# ML estimates (not first-principles results)

compound & space group & method & spectral reflectance R(λ) at 550 nm [%] \\
\hline
tetragonal SnAu2Sc5 & I4/mcm, no. 140 & ML-r²SCAN & 43.9 \\